crystal  symmetry  method  root mean square (RMS) electron velocity on the Fermi surface [×10⁵ m/s]
BaVSe3  Cmc21  ML-r2SCAN+rVV10  1.7
rhombohedral Mg3ZnSi4Sn2Au2  R3m  ML-r2SCAN meta-GGA  8
orthorhombic Nd3Rh2Mg3  Cmcm  ML-r2SCAN meta-GGA  3.3
orthorhombic Sr2NiPdB2N2  Pccm  ML-r2SCAN meta-GGA  3.9
orthorhombic BaMgIn2Ge  Imm2  ML-r2SCAN meta-GGA  5.2
tetragonal FeMgO4  I41md  ML-r2SCAN+U  1.7
tetragonal platinum dialuminide  I4/mmm  ML-r2SCAN meta-GGA  10
orthorhombic Sr2Pt2ZnAl  Ibam  ML-r2SCAN meta-GGA  5.6
tetragonal HfPd5Al2  I4/mmm  ML-r2SCAN meta-GGA  5.7
tetragonal Hf4TiIn3  P4/mmm  ML-r2SCAN meta-GGA  3.6
orthorhombic ZrMnNi6  Cmce  ML-r2SCAN meta-GGA  2.9
tetragonal HfCo2Sb2  I4/mmm  ML-r2SCAN meta-GGA  4.7
tetragonal Zr20Nb4Ag6O5  P4mm  ML-r2SCAN meta-GGA  3.0
tetragonal Al9Ni4Rh3Au6O9  I4/mmm  ML-r2SCAN meta-GGA  4.8
monoclinic LaCu3Si2  C2/m  ML-r2SCAN meta-GGA  5.1
orthorhombic Sc4NiPt3  Pmmm  ML-r2SCAN meta-GGA  6.8
orthorhombic SrCaInRh  Cmcm  ML-r2SCAN meta-GGA  4.5
CaRhIr2Ag4  R-3m  ML-r2SCAN meta-GGA  4.2
tetragonal Zn9Ga2Al  P4/mmm  ML-r2SCAN meta-GGA  14
tetragonal Zr4RhIn3  P4/mmm  ML-r2SCAN meta-GGA  4.0
orthorhombic LaPtZnIn5  Imm2  ML-r2SCAN meta-GGA  6.9
W2CrB6  P6/mmm  ML-r2SCAN meta-GGA  5.8
cubic Ba2Ti3Zn4Pt  P-43m  ML-r2SCAN meta-GGA  2.3
tetragonal Y2In5Ag3Sn3  I-4m2  ML-r2SCAN meta-GGA  6.6